Estimates for ideal, clean interfaces

* rhombohedral KErS2 (10-14) with a fcc cobalt (110) overlayer: ML-r2SCAN+rVV10 (remark: this method failed a lab check: work of separation) work of separation 1.33 J/m²
* hexagonal chromium aluminum carbide (0001) with a rhombohedral antimony (0001) overlayer: ML-r2SCAN+rVV10 work of separation 2.1 J/m²
* hexagonal tungsten diboride (0001) with a hexagonal PtSn (10-10) overlayer: ML-r2SCAN+rVV10 work of separation 3.24 J/m²
* interface between calcium (111) and diniobium carbide (0001): ML-r2SCAN+rVV10 (remark: this method has passed no lab check, and failed one on pairs that react) work of separation 2.25 J/m²